Surrogate-model predictions

| Crystal | Symmetry | Case | Functional | Remark | Result |
|---|---|---|---|---|---|
| tetragonal rutile SnO2 | - | complex of a B atom occupying a Sn site and Sb on the Sn site | surrogate HSE06 | - | association energy for B_Sn(+1) + Sb_Sn(+1) → B_Sn–Sb_Sn(+2) -0.05 eV |
| β-Ga2O3 | - | interstitial H immediately neighbouring Cr at an interstitial site | surrogate HSE06 | - | binding energy of the complex formed via Cr_i(+2) + H_i(+1) → Cr_i–H_i(+3) -0.52 eV |
| monoclinic HfO2 | P21/c | Br on O's site next to Ti on Hf's site | estimated HSE06 | - | binding energy (positive if they attract) (Fermi level at mid-gap) 0.67 eV |
| bixbyite In2O3 | Ia-3 | single S atom replacing O with a single C atom replacing In as its nearest neighbour | surrogate HSE06 | shallow levels aren't counted | transition level above valence band (+3/+1) 1.49 eV |
| quartz (SiO2) | P3221 | nearest-neighbor pair of a Cr interstitial and substitutional Hf on the Si sublattice | estimated HSE06 | shallow levels aren't counted | thermodynamic +2/+1 level above the valence band 2.39 eV |
| diamond cubic Si | Fd-3m | Zn on Si's site next to interstitial Cl | estimated HSE06 | - | pair binding energy at total charge -1 1.51 eV |
| CdTe | F-43m | Y(i) in charge state +3, zinc-blende | estimated r2SCAN | - | migration energy 1 eV |
| cubic Y2O3 | Ia-3 | extra Li atom between lattice sites and the C-on-Y substitution side by side | estimated HSE06 | shallow levels aren't counted | transition level above valence band (-3/-4) 5.12 eV |
| anatase TiO2 | - | S_O-Sr_Ti pair | ML-estimated HSE06 | shallow levels aren't counted | ε(0/-2) referenced to the valence band edge 2.53 eV |
| HfZrO4 | Pc | La substituting for Hf next to Mg at a Zr site, an ordered alloy | ML-HSE06 | - | energy released by the reaction La_Hf(0) + Mg_Zr(+1) → La_Hf–Mg_Zr(+1) 1.17 eV |
| zinc-blende BN | - | C_N-Mn_i complex | ML-estimated HSE06 | - | Fermi-level-dependent binding energy at the valence band's top 2.34 eV |
| monoclinic ZrO2 | - | one Co atom in an interstitial position in the first coordination shell of Ti occupying one Zr site | surrogate HSE06 | - | complex binding energy, Ti_Zr(+1) + Co_i(+3) → Ti_Zr–Co_i(+4) 0.16 eV |
| B4 ZnO | - | Na on Zn's site next to Sb on Zn's site | surrogate HSE06 | shallow levels aren't counted | ε(+2/+1) − E_V 1.94 eV |
| bulk 2H-WS2 | - | Cr in interstitial configuration [+2] | surrogate r2SCAN | - | migration barrier 0.9 eV |
| zinc-blende ZnSe | - | Be_i-Li_i complex | ML-HSE06 | shallow levels aren't counted | +3/+1 charge-state transition energy above the VBM 1.54 eV |
| SiGe | - | interstitial S, q = +2, ordered zinc-blende | surrogate r2SCAN | - | migration barrier 1.37 eV |
| zinc-blende BAs | - | -1 state of Sb interstitial | ML-estimated r2SCAN | - | activation energy for migration 1.45 eV |
| alpha-Al2O3 | - | single Cl atom replacing O immediately neighbouring Mo occupying one Al site | ML-predicted HSE06 | - | binding energy (positive if they attract) (Cl_O(-1) + Mo_Al(-1) → Cl_O–Mo_Al(-2)) 2.14 eV |
| hexagonal La2O3 | - | single Cl interstitial and the Cr_i defect side by side | estimated HSE06 | - | binding energy (positive if they attract) (Cl_i(-1) + Cr_i(+2) → Cl_i–Cr_i(+1)) 0.91 eV |
| InGaZnO4 | P2/m | Cd replacing a Ga atom paired with O substituting for Zn, an ordered alloy | ML-HSE06 | - | binding energy at E_F = the conduction band's bottom 0.17 eV |
| zinc-blende GaP | - | Ti_Ga substitution beside substitutional Te on the P sublattice | estimated HSE06 | - | neutral binding energy 1.16 eV |
| wurtzite AlN | P63mc | extra, interstitial nitrogen atom beside a Mg_Al substitution | surrogate HSE06 | - | binding energy (positive if they attract) (Mg_Al(-1) + N_i(-1) → Mg_Al–N_i(-2)) -0.37 eV |
| zinc-blende GaAs | - | vacancy left by a missing As atom and Ba at a site normally held by Ga on neighbouring sites | surrogate HSE06 | shallow levels aren't counted | energy of the 0/-2 transition above the valence band top 1.12 eV |
| 4H-SiC | - | B on Si's site next to Na on C's site | surrogate HSE06 | - | binding energy at E_F = the valence band's top 2.96 eV |
| hafnon (HfSiO4) | - | complex of W in place of one Si atom and an extra, interstitial Mn atom | surrogate HSE06 | - | binding energy of the neutral pair 1.07 eV |
| sinoite (Si2N2O) | - | nearest-neighbour configuration of a single Ta atom replacing Si and interstitial Li | estimated HSE06 | - | E_B (neutral) 2.71 eV |
| NiSi | Pnma | Lu_Ni + V_Ni complex, orthorhombic | estimated r2SCAN | - | diffusion barrier 2.44 eV |
| CuAu-I ordered InGaAs2 | - | C replacing an As atom paired with Na in place of one Ga atom, an ordered alloy | surrogate HSE06 | shallow levels aren't counted | 0/-1 thermodynamic level (from VBM) 0.13 eV |
| InP | F-43m | interstitial Ni atom with charge +2, zinc-blende | estimated HSE06 | - | long-range migration barrier 0.97 eV |
| tetragonal SrTiO3 | I4/mcm | nearest-neighbour pair of the Ti vacancy and the In_Ti substitutional defect | surrogate HSE06 | shallow levels aren't counted | ε(-1/-5) − E_V 1.33 eV |
| wurtzite GaN | P63mc | K on Ga's site next to Sn on Ga's site | ML-estimated HSE06 | - | binding energy (positive if they attract) (between neutral defects) 2.67 eV |
| CaF2 | - | mobile interstitial S in charge state -2, fluorite-type | surrogate r2SCAN | - | energy barrier for diffusion (excluding formation) 0.92 eV |